A fitted model's guesses for possibly hypothetical materials (not first-principles results).

Crystal & Space group & Case & Theory & Remark & Trap level E$_{t}$ − E$_{v}$ (+/0) [eV] \\
\hline
Cu2MoS4 & P-42m & Cl on S's site & ML-r2SCAN+rVV10 with HSE06 band edges & further charges may be stable & 0.97 \\